Estimated by a model fitted to DFT

At the estimated HSE06 level, the nearest-neighbour pair of one Mn atom in an interstitial position and the N-on-O substitution in ferroelectric orthorhombic HfO2 (remark: shallow levels aren't counted) shows an energy of the +4/+3 transition above the valence band top of 1.51 eV.